Compound; Space group; Case; Theory; Remark; Result
MoTe₂(001) (P2₁/m) with a Ga₂O₃(011̄2) (R3̄c) overlayer; -; -; ML-r²SCAN+rVV10; this method failed a lab check; work of separation 0.46 J/m²
Ni2HfSn; I4/mmm; (112) surface; an ML model of the study of adsorption in HSE06+D4 (starting from r²SCAN's structures); -; adsorption energy of Cl by HSE06+D4 -2.28 eV
hexagonal ZnSe; P6₃mc, No. 186; F replacing Se, in the growth that favours it most; ML-r²SCAN with HSE06 band edges; further charges may be stable; formation energy with Fermi level in mid gap 1.17 eV
NbC(100)/PtS₂ monolayer contact; -; -; ML-r²SCAN+rVV10 with HSE06 band edges; this method failed a lab check; electron barrier 0.70 eV
cubic LiSc₂Te₄(111) surface; Fd3̄m, No. 227; -; ML-RPBE; -; adsorption energy of COOH by RPBE -0.54 eV
Na2Ni3TiO6; C2/m; -; ML-DFT (r2SCAN); -; formation energy -1.92 eV per atom
Al0.4375Ga0.5625N/In0.375Ga0.625N on GaN(0001); -; -; ML-HSE06 + spin-orbit coupling; this method failed a lab check; electron barrier from the first layer into the second -1.44 eV
trigonal Zn₂ScAlS₅; P3m1, No. 156; -; ML-DFT (r2SCAN); -; mean electron effective mass 0.68 electron masses
tetragonal Ra₂Ca₇Sn₁₄P₁₅; I4mm, No. 107; -; ML-DFT (r2SCAN); -; predicted band gap 0.00 eV
amorphous N80Bi11Nb5Pb4 oxide; -; -; ML-r²SCAN+rVV10; a learned potential made the glass; formation energy -1.23 eV/atom
Si₉₀H₁₀ glass (2.230 g/cm3); -; -; ML-DFT (r2SCAN); a learned potential made the glass; static dielectric constant 15.4
orthorhombic NaGa(PO₄)F; Cmmm, No. 65; -; ML-hybrid DFT (HSE06); -; electronic permittivity 2.59